ML-r2SCAN meta-GGA gives Pt5 Si1 (space group C2/m, #12) a reflectivity at 450 nm of 56.8 %. ML-r2SCAN meta-GGA predicts that Al1 Ga1 Sc1 (space group Pnma, #62) has a reflectivity at 450 nm of 52.4 %. ML-r2SCAN meta-GGA gives Ca1 Co3 Rh2 (space group Cmcm, #63) a reflectivity at 450 nm of 58.0 %. ML-r2SCAN meta-GGA gives Ga1 Mg6 Rh5 (space group P63/mcm, #193) a reflectivity at 450 nm of 54.7 %. ML-r2SCAN meta-GGA gives Hf6Mg3CoRu8 (space group Immm) a reflectivity at 450 nm of 47.6 %. ML-r2SCAN meta-GGA predicts that Au3 Co3 Ga3 Ir2 Mg3 Si4 (space group P-1, #2) has a reflectivity at 450 nm of 47.7 %. ML-r2SCAN meta-GGA gives Ag4 Ba2 Ca4 Ge3 Sn1 (space group P4mm, #99) a reflectivity at 450 nm of 44.8 %. ML-r2SCAN meta-GGA predicts that Ga3C (space group P-3m1) has a reflectivity at 450 nm of 61.6 %. ML-r2SCAN meta-GGA predicts that Ni9 Ru1 Zn2 (space group P4/mmm, #123) has a reflectivity at 450 nm of 64.9 %. ML-r2SCAN meta-GGA predicts that Fe1 Ru1 Sc4 (space group P4/mmm, #123) has a reflectivity at 450 nm of 44.5 %. ML-r2SCAN meta-GGA gives Zn5Cu4Sn (space group P4/mmm) a reflectivity at 450 nm of 72.1 %. ML-r2SCAN meta-GGA gives W4Mo5Cr (space group P4/mmm) a reflectivity at 450 nm of 56.4 %. ML-r2SCAN meta-GGA gives Mg2 Rh4 Sc1 Sn3 (space group P-4m2, #115) a reflectivity at 450 nm of 48.4 %. ML-r2SCAN meta-GGA gives Pt1 Sr1 (space group P63/mmc, #194) a reflectivity at 450 nm of 31.9 %. ML-r2SCAN meta-GGA predicts that Rh5Mo4Au (space group P4/mmm) has a reflectivity at 450 nm of 65.2 %. ML-r2SCAN meta-GGA gives Hf4As5Al2 (space group P2/m) a reflectivity at 450 nm of 46.6 %. ML-r2SCAN+rVV10 predicts that Bi3 Se4 Sn6 U1 (space group P-31m, #162) has a reflectivity at 450 nm of 58.4 %. ML-r2SCAN meta-GGA predicts that Al3 Cu4 Zn1 (space group Pmma, #51) has a reflectivity at 450 nm of 70.6 %. ML-r2SCAN meta-GGA gives SrPtZn4 (space group Pmma) a reflectivity at 450 nm of 53.8 %. ML-r2SCAN meta-GGA predicts that Al4 Ge4 Nd3 (space group Immm, #71) has a reflectivity at 450 nm of 53.0 %. ML-r2SCAN meta-GGA gives Ag1 Al2 Sr1 (space group Pnma, #62) a reflectivity at 450 nm of 56.1 %. ML-r2SCAN meta-GGA gives O1 Ru3 Se4 Y8 (space group P2/m, #10) a reflectivity at 450 nm of 40.0 %. ML-r2SCAN meta-GGA predicts that Ca1 Ga9 Rh1 Sr4 (space group P-4m2, #115) has a reflectivity at 450 nm of 53.7 %. ML-r2SCAN meta-GGA predicts that Ge1 Sb1 Sn1 (space group P4/nmm, #129) has a reflectivity at 450 nm of 76.9 %.